Estimates from a network trained on simulations for real and hypothetical materials (not first-principles results):

With ML-DFT-HSE06, we obtain for C13H17ClF2O in P6_3/mmc, #194 an estimated VBM–CBM gap of 5.2 eV.
Calculations on a Cu3Ta electrode on a-ZrO2 with ML-DFT-r2SCAN (remark: a learned potential made the glass) yield a rigid work of separation of 1.6 J m-2.
With ML-DFT-r2SCAN, we obtain for the Al host with Zr solute at T = 550 K a free energy change per solute atom on segregation from the bulk to grain boundaries of -0.4 eV.
Calculations on Mg12InSb3 in P4/mmm, #123 with ML-DFT-r2SCAN yield a shear modulus of 24 GPa.
Calculations on the (103) surface of MgB2Se4 in I-4 with ML-r2SCAN+rVV10 yield a surface energy per unit area of 0.6 J m-2.
With ML-r2SCAN+rVV10, quasi-harmonic to first order, we obtain for Ta3SeS3 in P6_3/m, #176 a mean linear thermal expansion coefficient at 300 K from r2SCAN of 8 10⁻⁶/K.
With ML-HSE06 + spin-orbit coupling, we obtain for GaAs0.9375P0.0625/AlP grown on GaAs(110) (remark: this method failed a lab check) a conduction-band offset (AlP minus GaAs0.9375P0.0625) of -0.2 eV.
With ML-DFT-r2SCAN, we obtain for Sr2ScTaS6 in P21/c a high-frequency dielectric constant ε∞ of 9.
With ML-r2SCAN+rVV10, we obtain for the (40-1) surface of Ti2NbO5 in C2/m a surface energy per unit area of 1.2 J m-2.
Calculations on Ac2Al9FeCo2Pt6(0001) surface in P3m1, #156 with ML-RPBE yield a RPBE Ead(OH) of -1.5 eV.
With ML-DFT-r2SCAN, we obtain for an Ir3W electrode on a-HfSiO4, with 7 interfacial O atoms per nm² (remark: a learned potential made the glass; this method failed a lab check) an effective work function (EWF) of 6.0 eV.
Calculations on Ti6InSn in Amm2, #38 with ML-DFT-r2SCAN yield a Drude plasma energy ħΩ_p of 1.7 eV.
Calculations on SrCaZr2O6 in R3, #146 with ML-DFT-HSE06 yield a high-frequency dielectric constant ε∞ of 3.7.
Calculations on PbSnO3/CaSnO3 grown on SrHf0.5Sn0.5O3(001) with an ML model of a dielectric-dependent hybrid + spin-orbit coupling (remark: this method failed a lab check) yield a valence-band offset (PbSnO3 minus CaSnO3) of 1.2 eV.
With ML-DFT-r2SCAN, we obtain for CsAlGeO4 in Imm2 a CBM effective mass of 0.4 m_e.
Calculations on Bi2B2Te3 in R-3m with ML-rev-vdW-DF2 yield an estimated VBM–CBM gap of 0.0 eV.